Machine-learning estimates, not calculations

Calculations on the Co interstitial immediately neighbouring substitutional P on the Si site in diamond cubic Si with ML-estimated HSE06 yield a pair binding energy at total charge 0 of 0.24 eV.
With ML-estimated HSE06, we obtain for the first-neighbour pair formed by Mg substituting for Sn and an interstitial Co atom in tetragonal rutile SnO2 a neutral complex dissociation energy of 5.36 eV.
Calculations on a C_La substitution next to substitutional C on the O sublattice in hexagonal La2O3 with ML-estimated HSE06 yield a fixed-charge binding energy for C_La(-1) + C_O(-2) → C_La–C_O(-3) of 2.73 eV.
Calculations on the Lu_Hf-Mn_Hf complex in polar orthorhombic HfO2 with ML-estimated HSE06 (remark: shallow levels aren't counted) yield a depth of the 0/-1 level below the CBM of 4.65 eV.
With ML-estimated HSE06, we obtain for an extra, interstitial C atom beside P replacing an In atom in zinc-blende InP in F-43m a binding energy (positive if they attract) (P_In(+1) + C_i(0) → P_In–C_i(+1)) of 1.96 eV.
With estimated HSE06, we obtain for Mo on Ga's site next to interstitial Co in β-Ga2O3 (remark: shallow levels aren't counted) a depth of the +4/+3 level below the CBM of 2.62 eV.
Calculations on Al in interstitial configuration in the -1 charge state in GeO2 (α-quartz) with ML-estimated HSE06 yield an energy barrier for diffusion (excluding formation) of 1.89 eV.
With ML-r2SCAN, we obtain for the Ga_Si-V_Si pair in NiSi (orthorhombic) a kinetic barrier to long-range diffusion of 1.67 eV.
Calculations on I migration by the interstitial mechanism in Sc2O3 in Ia-3 (bixbyite, charge +3) with surrogate r2SCAN yield a diffusion barrier of 1.83 eV.
With estimated HSE06, we obtain for a vacancy of O next to interstitial Ni in m-ZrO2 a binding energy of the complex formed via v_O(+1) + Ni_i(0) → v_O–Ni_i(+1) of 0.89 eV.
With surrogate r2SCAN, we obtain for the interstitial F atom in charge state -1 in TiO2 (anatase) a migration barrier of 0.56 eV.
With ML-predicted HSE06, we obtain for an extra Mn atom between lattice sites with W substituting for Y as its nearest neighbour in cubic Y2O3 in Ia-3 an association energy for W_Y(-2) + Mn_i(-1) → W_Y–Mn_i(-3) of 1.14 eV.